ML estimates for real and hypothetical materials (not calculations).

ML-r2SCAN+rVV10 with HSE06 band edges run on Bi(0001) deposited on ZrO₂(001) (baddeleyite type) finished: n-SBH = 1.41 eV
ML-r2SCAN+rVV10 with HSE06 band edges run on Bi(0001) on Na2O(111) (antifluorite structure) finished: n-SBH = 2.54 eV